Estimated by a model fitted to DFT

Compound; Functional; Remark; Work of separation [J m⁻²]
Ce(111) on IrO2(110) (rutile structure); ML-predicted r²SCAN+rVV10; this method has passed no lab check, and failed one on pairs that react; 5.27
Cs(111)/Nb4AlC3(0001) junction; ML-predicted r²SCAN+rVV10; -; 0.67
NbRh3(100)/Zn2SnO4(001) [spinel (100)] junction; ML-predicted r²SCAN+rVV10; this method failed a lab check: work of separation; 2.75
Hf3Ge2(111)/HfRu(100) junction; ML-predicted r²SCAN+rVV10; -; 4.95
CuAu(110)/cubic La(111) junction; ML-predicted r²SCAN+rVV10; -; 2.83
Ni(001)–Mo2C(101) (ζ-Fe2N structure) interface; ML-predicted r²SCAN+rVV10; this method has passed no lab check, and failed one on pairs that react; 4.26
Ni(001)–PtSi(210) (MnP structure) interface; ML-predicted r²SCAN+rVV10; this method has passed no lab check, and failed one on pairs that react; 3.51
Fm-3m Cu(100) on Cmcm TiSi2(010); ML-predicted r²SCAN+rVV10; -; 4.1
Ir(111)–Sn-terminated SrSnO3(010) (orthorhombic perovskite structure) interface; ML-predicted r²SCAN+rVV10; this method failed a lab check: a work of adhesion's change between two substrates; 2.13
P-6m2 WC(10-10) on Fm-3m K2PdCl6(111); ML-predicted r²SCAN+rVV10; this method failed a lab check: work of separation; 0.36
FeP2(101)/MgAl2Se4(0001) junction; ML-predicted r²SCAN+rVV10; -; 0.31
P63/mmc Ru2B3(10-10) on I-42d MgSiAs2(101); ML-predicted r²SCAN+rVV10; this method failed a lab check: work of separation; 2.01
Sb(01-15)/ThSiO4(100) junction; ML-predicted r²SCAN+rVV10; this method failed a lab check: work of separation; 0.38
Ta5B6(010)/AlP(110) junction; ML-predicted r²SCAN+rVV10; this method failed a lab check: work of separation; 2.55
Mo3Si(100)/Zr3Ge(100) junction; ML-predicted r²SCAN+rVV10; -; 4.11
CoSi2(110)/MnIr(112) junction; ML-predicted r²SCAN+rVV10; -; 4.26
Ti2N(210)/SiSe2(110) junction; ML-predicted r²SCAN+rVV10; this method failed a lab check: work of separation; 2.06
MgTiO3(0001)/BaAl2O4(0001) junction; ML-predicted r²SCAN+rVV10; -; 2.64
Imm2 Cu2GeTe3(010) on R-3c TeO3(11-20); ML-predicted r²SCAN+rVV10; this method failed a lab check: work of separation; 1.29
RuAl(110)/Pd16S7(110) junction; ML-predicted r²SCAN+rVV10; -; 3.29
MgTe2(110)/BaSnO3(110) junction; ML-predicted r²SCAN+rVV10; -; 1.07
CuGaO2(01-12)/CuBSe2(110) junction; ML-predicted r²SCAN+rVV10; -; 0.47
Pmmn TaNi3(100) on Ccce AuSn4(001); ML-predicted r²SCAN+rVV10; -; 2.58
V2AlC(0001)/PtGeSe(010) junction; ML-predicted r²SCAN+rVV10; this method failed a lab check: work of separation; 3.06
GdScO3(100)/Ca3WO6(010) junction; ML-predicted r²SCAN+rVV10; -; 2.94
YbIn(110)/bcc W(110) junction; ML-predicted r²SCAN+rVV10; -; 3.04
Zn(0001) on BeO(11−20) (wurtzite structure); ML-predicted r²SCAN+rVV10; this method failed a lab check: a work of adhesion's change between two substrates; 0.35
K2HgO2(001)/Si(100) junction; ML-predicted r²SCAN+rVV10; -; 2.68
P42/mnm Ti2N(110) on Fm-3m Pt(100); ML-predicted r²SCAN+rVV10; -; 6.12
Ti6Ge5(110)/Pd5B2(201) junction; ML-predicted r²SCAN+rVV10; -; 3.33
CdTe(110)/HfS2(0001) junction; ML-predicted r²SCAN+rVV10; -; 0.2
hexagonal Co(10-10)/La2O2Te(102) junction; ML-predicted r²SCAN+rVV10; this method failed a lab check: work of separation; 1.28